Surrogate-model predictions

With ML-predicted r2SCAN+rVV10, we obtain for P63/mmc WS2(0001) on P63/mmc InSe(0001) a W_sep of 0.28 J m-2.

Calculations on PbClF(001) with a K₂MgH₄(001) overlayer with ML-predicted r2SCAN+rVV10 yield a W_sep of 0.33 J m-2.

With ML-predicted r2SCAN+rVV10, we obtain for Xe(110) with a SnS₂(0001) overlayer a W_sep of 0.12 J m-2.

With ML-predicted r2SCAN+rVV10, we obtain for Fm-3m Pt(110) on Pmn21 Cu2ZnSiS4(010) (remark: this method failed a lab check: work of separation) a W_sep of 1.72 J m-2.

With ML-predicted r2SCAN+rVV10, we obtain for Pm-3m TiIr3(110) on P63/mmc Re(0001) a W_sep of 5.24 J m-2.

With ML-predicted r2SCAN+rVV10, we obtain for AgCoO₂(0001) with an Au(110) overlayer (remark: this method failed a lab check: work of separation) a W_sep of 2.61 J m-2.

Calculations on P-3m1 NiTe2(0001) on Cmcm Pd3S(001) with ML-predicted r2SCAN+rVV10 yield a W_sep of 1.67 J m-2.

Calculations on Ba₃V₂O₈(01-15) with a PtGe(001) overlayer with ML-predicted r2SCAN+rVV10 (remark: this method failed a lab check: work of separation) yield a W_sep of 0.88 J m-2.